Machine-learning estimates, not calculations

| crystal | method | remark | work of separation [J/m²] |
|---|---|---|---|
| P4/mmm CuAu(001) on Pm-3m YMg(111) | surrogate r2SCAN+rVV10 | - | 3.6 |
| tetragonal Ti5Si4(001) with a cubic TiN(100) overlayer | surrogate r2SCAN+rVV10 | - | 2.5 |
| F-43m Li2AgSb(100) on Fm-3m CaTe(100) | surrogate r2SCAN+rVV10 | - | 0.9 |
| Pnma Ru2Si(001) on P6/mmm VB2(10-12) | surrogate r2SCAN+rVV10 | - | 4.6 |
| orthorhombic ScGe(001) with a tetragonal Cr5B3(101) overlayer | surrogate r2SCAN+rVV10 | - | 3.7 |
| orthorhombic ZnSb(010) with a hexagonal Cr2AlC(0001) overlayer | surrogate r2SCAN+rVV10 | this method failed a lab check: work of separation | 2.7 |
| orthorhombic Co2Si(101) with a hexagonal Re(0001) overlayer | surrogate r2SCAN+rVV10 | - | 5.3 |
| β′-NbRu(101) with a hcp Os(10-11) overlayer | surrogate r2SCAN+rVV10 | - | 6.5 |
| cubic NaBr(100) with a cubic Ge(111) overlayer | surrogate r2SCAN+rVV10 | - | 0.3 |
| monoclinic Ni5Ge3(100) with a tetragonal Nb4N5(100) overlayer | surrogate r2SCAN+rVV10 | - | 2.6 |
| Cu3Au(111) in contact with LaOCl(001) | surrogate r2SCAN+rVV10 | this method failed a lab check: a work of adhesion's change between two substrates | 0.5 |
| AgMg(110) in contact with Li2CO3(001) | surrogate r2SCAN+rVV10 | this method failed a lab check: a work of adhesion's change between two substrates | 0.4 |